Source of all values: a machine-learned model estimating the named method's output, not calculations or measurements. Some random noise has been added.

Next is a vacancy with one S and three Te on neighbouring lattice sites in germanium, where ML-estimated HSE06 puts the cluster binding energy (isolated neutral vacancy and dopants minus the neutral cluster) at 8.9 eV.
The minimum segregation energy (interface minus semiconductor interior, at the most favourable site) for the SrGe/Si(110) heterointerface hosting one carbon atom in place of a host Si atom (remark: an idealized interface), according to ML-estimated r2SCAN, is -1.0 eV.
What does ML-estimated r2SCAN give for the dopant segregation energy (best interface site relative to the semiconductor interior, negative if the interface is preferred) of a substitutional zinc atom at the boundary between Si(001) and a film of NiGe (MnP type) (remark: an idealized interface)? about -1.4 eV.
Based on ML-estimated r2SCAN, the interface segregation energy for an interstitial palladium atom at the Si(001) face beneath a layer of NbIr (relaxed from COD 2310164) (remark: an idealized interface) is estimated at about -2.01 eV.
Note on a pair made of a substitutional tin atom and a substitutional lanthanum atom in Ge: binding energy (positive if they attract) (between neutral defects) with ML-estimated HSE06 is 0.70 eV.
Property: trapping energy (energy released when the neutral cluster binds one more neutral interstitial); system: a single tantalum interstitial bound to a vacant site bordered by four P in substitutional positions in Si-I; ML-estimated HSE06 value: about 1.6 eV.
[ML-estimated r2SCAN+rVV10] The relaxed separation work for Pt(111) in contact with GeO2(110) (rutile type) across an interface containing aluminum at 3/4 monolayer coverage (remark: this method failed a lab check: a work of adhesion's change between two substrates) is 1.71 J/m².
In this work, the relaxed adhesion energy (work per area to split the interface, minimized over which surface keeps the impurity) for an overlayer of Pd(111) on tungsten carbide-type MoC(10-10) with sulfur at an areal density of 7.3 nm^-2 at the buried interface (remark: this method has passed no lab check, and failed one on pairs that react) at the ML-estimated r2SCAN+rVV10 level is 1.6 J/m².
